ML estimates for materials that may not exist

Compound, Space group, System, Method, Remark, Result
LuAlV14Ir2Pt, P-62m, -, ML-r²SCAN, -, bulk elastic modulus 196 GPa
Ta7NbCu4O24, P1, -, ML-r2SCAN+U, -, estimated band gap E_g 1.94 eV
CaLa2Zn2Ag, P4/nmm, "single Ag ↔ Zn site swap, charge: 0", ML-r²SCAN, -, formation energy of a close antisite pair -0.15 eV
In3HoN4 (010) surface, Pmn21, -, ML-RPBE, -, hydrogen adsorption energy calculated with the RPBE functional -0.98 eV
Os(0001)–NbB(010) interface, -, -, ML-r2SCAN+rVV10, this method failed a lab check, ideal work of separation 5.26 J m⁻²
tetragonal ZnF2(100)/rhombohedral MgPSe3(0001) heterojunction, -, -, ML-r2SCAN+rVV10 with HSE06 band edges, -, barrier height for holes going from the film to the substrate -3.57 eV
amorphous Ti80B13Hf7 oxide, -, -, ML-r2SCAN+rVV10, a learned potential made the glass, mass per unit volume 4.17 g/cm^3
body-centered tetragonal Pa(101) on a tetragonal Ba2Nb5O9(001) substrate, -, -, ML-r2SCAN+rVV10, this method failed a lab check, ideal work of separation 2.15 J m⁻²
GaCu2In, P63/mmc, "V(In)^{0}, In-rich", ML-r²SCAN, -, E_form 1.07 eV
Hf0.61Y0.17Ti0.14Al0.08Ox glass, -, -, ML-r²SCAN, a learned potential made the glass, static relative permittivity 19.5
Sr7CaFe16P32, C2, (100) surface, ML-r²SCAN, -, workfunction 3.84 eV
LaBiO2Se, P21/m, -, ML-r²SCAN, without LO-TO splitting, ω_max(Γ) 487 1/cm
amorphous Ga9Te63Ge28, -, -, ML-r2SCAN with HSE06's shift, a learned potential made the glass; this method failed a lab check, estimated Tauc band gap 0.56 eV
tetragonal Pt3Ge(101) on an orthorhombic MgB4(101) substrate, -, -, ML-r2SCAN+rVV10, this method failed a lab check, ideal work of separation 3.19 J m⁻²
U4Mn8Al7Si6, P1, -, ML-PBEsol, -, ΔH_f -0.31 eV per atom
"crystalline W3Al on top of amorphous ZrO2, interfacial oxygen 4.5 nm⁻²", -, -, ML-r²SCAN, a learned potential made the glass; this method failed a lab check, effective work function 4.08 eV
Ag2VO2(AsO4), P-1, Mo on V's site, ML-r2SCAN with HSE06 band edges, further charges may be stable, donor level (+/0) above E_v 1.95 eV
Al2ZrO5, P-1, -, ML-HSE06, -, estimated band gap E_g 5.76 eV
GaP/Al0.875Ga0.125As on GaP(110), -, -, ML-HSE06+SOC, this method failed a lab check, barrier height for electrons going from the first layer to the second layer -0.59 eV
Pd2B on Ge(110), -, -, ML-r²SCAN, -, interface energy E_int 0.29 J m⁻²
Zr(0001)–BeO(11−20) interface, -, -, ML-r2SCAN+rVV10, this method failed a lab check, ideal work of separation 1.27 J m⁻²
Al0.25Ga0.75N/Mg0.375Zn0.625O on Al0.375Ga0.625N(0001), -, -, ML-HSE06+SOC, this method failed a lab check, barrier height for holes going from the first layer to the second layer 0.06 eV
Ba3AgTeO6Cl (001) surface, P21/m, -, ML-r²SCAN, -, E_vac − E_VBM 3.99 eV
V5Ag15Se9S5O6, Cm, -, ML-r2SCAN+rVV10, without LO-TO splitting, ω_max(Γ) 746 1/cm